orthorhombic Ba3Au2Sn2 (Immm, orthorhombic); ML-r²SCAN; C44 13 GPa